Wherever a method is named below, the value is a machine-learned estimate of what it would give, not a calculation or measurement. Some random noise has been added.

Within the estimated r2SCAN+rVV10 approximation, the impurity-modified work of separation for a layer of Sr(001) on a substrate of CrB-type YSi(010) with 12.9 atoms of S per square nanometre sandwiched between them (remark: this method has passed no lab check, and failed one on pairs that react) takes the value about 0.3 J/m².
The short answer is that the estimated HSE06 trapping energy (energy released when the neutral cluster binds one more neutral interstitial) for the complex formed when a single Ag interstitial joins a single B3V defect in Si is 4.30 eV.
What does estimated r2SCAN give for the minimum segregation energy (interface minus semiconductor interior, at the most favourable site) of an interface between Ti5Sn3 and Si(111) containing a substitutional Ga atom (remark: an idealized interface)? about -0.8 eV.
If you need the defect-pair binding energy (all species neutral, positive for attraction) for a single S atom replacing C next to As substituting for C in 3C-SiC, estimated HSE06 gives about 0.79 eV.
The table lists the estimated HSE06 binding energy (cost of moving the two defects far apart, all species neutral) for the 1NN complex of H at a site normally held by Ge with Pt on the Ge sublattice in Ge as about 1.4 eV.
Question: For Ag(111) on tugarinovite-type MoO2(-101) with 12.0 atoms/nm² of F where the two meet (remark: this method has passed no lab check, and failed one on pairs that react), what is the work of separation (relaxed, with the impurity staying on whichever surface gives the lower energy) in estimated r2SCAN+rVV10? Answer: about 1.5 J/m².
For RuAl(110) deposited over Zr at a dose of 8.3e14 cm^-2 on rock salt-type VC(110) (remark: this method has passed no lab check, and failed one on pairs that react), the relaxed separation work (lower of the values for leaving the impurity on the film or on the substrate) at the estimated r2SCAN+rVV10 level of theory is about 4.00 J/m2.
For a system consisting of an extra Pd atom between lattice sites directly beside substitutional Cl in C (Fd-3m) (remark: all defects neutral), the estimated HSE06 pair binding energy is about 2.5 eV.
The estimated HSE06 result for the binding energy (separated minus paired, all defects neutral) of the Mg-on-Ti substitution and interstitial Zn side by side in rutile TiO2 is 3.70 eV.
If you need the dopant segregation energy (best interface site relative to the semiconductor interior, negative if the interface is preferred) for one Au atom in an interstitial position at the interface between Y5Ge3 (Mn5Si3 type) and Si(001) (remark: an idealized interface), estimated r2SCAN gives -4.27 eV.
For the dopant segregation energy for an interface between amorphous Sc0.9Al0.1O1.5 and Si(001) containing one As atom in place of a host Si atom (remark: an idealized interface; a learned potential made the glass), the estimated r2SCAN value is -0.8 eV.
According to estimated r2SCAN, the dopant segregation energy for Be on the Si sublattice at the interface of Si(110) with an overlayer of Ga (remark: an idealized interface) equals about -1.0 eV.
For one Br atom in place of a host Si atom directly beside Al at a site normally held by Si in silicon, the estimated HSE06 association energy (energy released on pairing, with all species neutral) is 2.2 eV.
Estimated HSE06 | a complex of Au at an interstitial site and a single C atom replacing Ge at nearest-neighbour separation in Ge | pair dissociation energy (energy needed to split the neutral pair into isolated neutral defects) | 0.7 eV
